Machine-learning estimates, not calculations

compound & symmetry & system & functional & result \\
\hline
4H-SiC & P63mc & complex of B substituting for C and a F interstitial & ML-estimated HSE06 & binding energy (positive if they attract) (B_C(+1) + F_i(+1) → B_C–F_i(+2)) 2.4 eV \\
monoclinic HfO2 & - & titanium replacing a hafnium atom paired with a hydrogen atom at an interstitial site & ML-estimated HSE06 & equilibrium binding energy at the conduction band's bottom -0.36 eV \\
monoclinic ZrO2 & - & nearest-neighbor pair of a Cu atom at an interstitial site and a Nb atom occupying a Zr site & estimated HSE06 & binding energy for all-neutral constituents 0.94 eV \\
rutile TiO2 & - & N on the O sublattice with one Ga atom in place of a host Ti atom as its nearest neighbour & ML-HSE06 & fixed-charge binding energy for Ga_Ti(-1) + N_O(+7) → Ga_Ti–N_O(+6) 0.75 eV \\